| formula | space group | system | functional | ionisation energy [eV] |
|---|---|---|---|---|
| potassium magnesium fluoride (K4MgF6) | R-3c | (11-20) surface | ML-r2SCAN+rVV10 | 6.50 |
| calcium titanium oxide(0001) | R-3 | - | ML-r2SCAN | 3.99 |
| lithium tungsten nitride (LiWN3) | P21/c | (100) surface | ML-r2SCAN | 4.61 |
| Cu2HgS4Si(110) | I-42m | - | ML-r2SCAN | 5.48 |
| TiPoO4 | P2/c | (11-1) surface | ML-r2SCAN | 6.47 |
| NaTaS2 | P63/mmc | (0001) surface | ML-r2SCAN | 1.95 |
| W2SiS6 | P-3m1 | (0001) surface | ML-r2SCAN+rVV10 | 5.57 |
| GeHScSr(01-12) | P3m1 | - | ML-r2SCAN+rVV10 | 3.49 |